Note: every value here is a machine-learned estimate of the named method's result; none was calculated or measured. Some random noise has been added.

Checked the estimated HSE06 hybrid DFT binding energy (positive if they attract) (between neutral defects) for a complex of a F atom occupying an O lattice site and a F interstitial (F_O–F_i) in rock-salt magnesium oxide and got about 5.7 eV.
Using estimated HSE06 hybrid DFT, we find that the binding energy (positive if they attract) (between neutral defects) for a Co–Ca defect pair (CoHf–CaZr) in monoclinic ordered Hf0.5Zr0.5O2 (Pc, monoclinic, an ordered alloy) is 0.21 eV.
Estimated HSE06 hybrid DFT complex binding energy for neutral defects (positive means attraction) for the complex formed by an interstitial B atom and an interstitial B atom (Bᵢ–Bᵢ) in tetragonal O₃SrTi (I4/mcm): -0.2 eV.
Result for an As vacancy paired with a Sr atom occupying an In lattice site (V_As–Sr_In) in CuAu-I ordered InGaAs2 (ordered alloy structure), estimated HSE06 hybrid DFT level, binding energy E_b (neutral defects, isolated defects minus complex): 2.0 eV.
The estimated HSE06 hybrid DFT functional places the binding energy (positive if they attract) (between neutral defects) for a complex of a Co interstitial and the Ti self-interstitial in antiferrodistortive SrTiO₃ at 0.5 eV.
For reference, the estimated HSE06 hybrid DFT binding energy (positive if they attract) (between neutral defects) for a pair made of an As atom occupying a Zn lattice site and a Bi atom occupying a S lattice site (AsZn–BiS) in zinc-blende ZnS is 3.38 eV.
Note on the (S$_\text{O}$–As$_\text{O}$) defect complex in α-quartz GeO$_2$ (No. 152): binding energy for neutral defects (> 0 is attractive) with estimated HSE06 hybrid DFT is 0.5 eV.
Estimated HSE06 hybrid DFT association energy (neutral defects, positive = bound) for substitutional tin on the boron site neighboring interstitial chlorine in h-boron nitride: 3.7 eV.
